In$_{2}$O$_{14}$P$_{4}$Sr (space group I4$_{1}$32, no. 214); ML-r2SCAN meta-GGA; shear modulus G 39.0 GPa
LaN$_{4}$Ti$_{3}$ (space group Cmmm, no. 65); ML-r2SCAN meta-GGA; shear modulus G 130 GPa
IrMnO$_{6}$Zn (space group P$\bar{3}$1c, no. 163); ML-r2SCAN+U+rVV10; shear modulus G 69 GPa
Ag$_{2}$CaGaZn (space group Imm2, no. 44); ML-r2SCAN meta-GGA; shear modulus G 16.1 GPa
Br$_{2}$O$_{26}$Sb$_{6}$Zr$_{3}$ (space group Pnna, no. 52); ML-r2SCAN meta-GGA; shear modulus G 55 GPa
Mg2PaTl3S8 (space group C2/m); ML-r2SCAN meta-GGA; shear modulus G 14.6 GPa
Al$_{3}$PTe$_{3}$ (space group Cm, no. 8); ML-r2SCAN+rVV10; shear modulus G 27.0 GPa
Pd$_{4}$Pt$_{9}$ (space group P$\bar{4}$3m, no. 215); ML-r2SCAN meta-GGA; shear modulus G 58 GPa
Cd$_{2}$InKTe$_{4}$ (space group Pmn2$_{1}$, no. 31); ML-r2SCAN+rVV10; shear modulus G 8.9 GPa
Ca$_{2}$O$_{5}$Sc$_{2}$ (space group P2$_{1}$/m, no. 11); ML-r2SCAN+D4; shear modulus G 61 GPa
Ba2Sr3CaAu (space group C2/m); ML-r2SCAN meta-GGA; shear modulus G 7.3 GPa
Al$_{2}$P$_{4}$SnZn (space group I$\bar{4}$, no. 82); ML-r2SCAN meta-GGA; shear modulus G 48.4 GPa